SrCdO2 [Cm]; ML-r2SCAN; static k value 10.9